Estimates for ideal, clean interfaces

## BaMoO3(100) on a PbF2(110) substrate
ML-predicted r2SCAN+rVV10 results
remark: this method failed a lab check: work of separation
work of separation: 1.3 J/m²

## Fm-3m Pt(100) on I4/mmm Pr2O2Te(101)
ML-predicted r2SCAN+rVV10 results
remark: this method failed a lab check: work of separation
work of separation: 1.7 J/m²

## Ca(100) on a NdCd(110) substrate
ML-predicted r2SCAN+rVV10 results
work of separation: 1.3 J/m²

## FeRh(100) on an IrAs3(100) substrate
ML-predicted r2SCAN+rVV10 results
remark: this method failed a lab check: work of separation
work of separation: 3.4 J/m²

## P21/c Pt5Se4(001) on Pbam Ti9Se2(010)
ML-predicted r2SCAN+rVV10 results
work of separation: 2.1 J/m²

## Li2S(111) on an Ac2O3(01-11) substrate
ML-predicted r2SCAN+rVV10 results
work of separation: 0.9 J/m²

## V3B4(001) on a PtSn(10-10) substrate
ML-predicted r2SCAN+rVV10 results
work of separation: 2.9 J/m²

## ZrN(100) on a Mg2Si(111) substrate
ML-predicted r2SCAN+rVV10 results
remark: this method failed a lab check: work of separation
work of separation: 1.1 J/m²

## I4/mmm Pt2Si(100) on Pm-3m ThRh3(111)
ML-predicted r2SCAN+rVV10 results
work of separation: 3.5 J/m²

## Mo5Si3(100) on an AuI(001) substrate
ML-predicted r2SCAN+rVV10 results
remark: this method failed a lab check: work of separation
work of separation: 1.3 J/m²

## PdCu3(111) on a V2C(010) substrate
ML-predicted r2SCAN+rVV10 results
work of separation: 3.8 J/m²

## LaMg2(100) on a LaGa2(10-12) substrate
ML-predicted r2SCAN+rVV10 results
work of separation: 2.1 J/m²

## bcc W(100) on a LaNi2(100) substrate
ML-predicted r2SCAN+rVV10 results
work of separation: 4.1 J/m²

## Pnma CoB(001) on Pm-3n Mo3Ge(110)
ML-predicted r2SCAN+rVV10 results
work of separation: 4.8 J/m²

## LaMg(110) on a ScAlCO(01-12) substrate
ML-predicted r2SCAN+rVV10 results
remark: this method failed a lab check: work of separation
work of separation: 1.5 J/m²

## P4/nmm Ta2Se(001) on I4/mmm La2BiO2(103)
ML-predicted r2SCAN+rVV10 results
work of separation: 0.6 J/m²

## SmRh(110) on a ScPt3(111) substrate
ML-predicted r2SCAN+rVV10 results
work of separation: 3.3 J/m²

## Ni2Si(001) on a Li(100) substrate
ML-predicted r2SCAN+rVV10 results
work of separation: 2.6 J/m²

## FeB(210) on a WC(10-10) substrate
ML-predicted r2SCAN+rVV10 results
work of separation: 4 J/m²

## ScPt3(110) on a VFeSb(110) substrate
ML-predicted r2SCAN+rVV10 results
remark: this method failed a lab check: work of separation
work of separation: 4 J/m²

## P4/nmm CaHCl(001) on I4/mcm SrS2(001)
ML-predicted r2SCAN+rVV10 results
work of separation: 0.3 J/m²

## Ni(100) on a TiSe(10-10) substrate
ML-predicted r2SCAN+rVV10 results
work of separation: 3.1 J/m²

## NdB6(111) on a ScAl3(111) substrate
ML-predicted r2SCAN+rVV10 results
work of separation: 2.8 J/m²

## MnAs(10-11) on a TmMg(110) substrate
ML-predicted r2SCAN+rVV10 results
work of separation: 2.5 J/m²